{"formula": "Pt(NH3)2Cl2", "sg": "P-1", "xc": "ML-r2SCAN+rVV10", "estimated band gap [eV]": 2.10}
{"formula": "Li2GeIrO6", "sg": "P2/c, monoclinic", "xc": "ML-r2SCAN meta-GGA", "estimated band gap [eV]": 0.63}
{"formula": "BaCa2Ge3MoN7", "sg": "Pbca, orthorhombic", "xc": "ML-r2SCAN meta-GGA", "estimated band gap [eV]": 1.08}
{"formula": "Zr3B4", "sg": "Immm, orthorhombic", "xc": "ML-r2SCAN meta-GGA", "estimated band gap [eV]": 0.00}